Learned estimates of DFT results for known or invented materials (not simulated directly):

At the ML-DFT (r2SCAN) level, Ca3Pd4As4 (space group Cm) shows a θ<sub>Debye</sub> of 278 K. According to ML-r2SCAN+rVV10, Sn<sub>5</sub>AsSe<sub>4</sub> (space group I4/m) has a θ<sub>Debye</sub> of 228 K. At the ML-DFT (r2SCAN) level, Y<sub>2</sub>Ir<sub>3</sub>Si (space group R-3m) shows a θ<sub>Debye</sub> of 314 K. At the ML-r2SCAN+rVV10 level, TaCO<sub>4</sub> (space group P1) shows a θ<sub>Debye</sub> of 381 K. At the ML-DFT (r2SCAN) level, Y<sub>6</sub>RhF<sub>2</sub> (space group P-62m) shows a θ<sub>Debye</sub> of 253 K. At the ML-DFT (r2SCAN) level, copper metaphosphate (space group C2/c) shows a θ<sub>Debye</sub> of 429 K. According to ML-r2SCAN+U, Hf<sub>2</sub>(PO<sub>4</sub>)(OH) (space group Pnnm) has a θ<sub>Debye</sub> of 433 K. At the ML-DFT (r2SCAN) level, Ho<sub>2</sub>Si<sub>4</sub>CP<sub>6</sub> (space group P2<sub>1</sub>/c) shows a θ<sub>Debye</sub> of 465 K. At the ML-r2SCAN+rVV10 level, Pb<sub>6</sub>H<sub>4</sub>ClCu<sub>2</sub>Ge<sub>5</sub> (space group Cc) shows a θ<sub>Debye</sub> of 179 K. At the ML-DFT (r2SCAN) level, Sc<sub>5</sub>Hf (space group Amm2) shows a θ<sub>Debye</sub> of 328 K. According to ML-DFT (r2SCAN), Y2RhAu (space group P21/m) has a θ<sub>Debye</sub> of 211 K. At the ML-DFT (r2SCAN) level, CaGe(PO<sub>4</sub>)<sub>2</sub> (space group C2/m) shows a θ<sub>Debye</sub> of 616 K.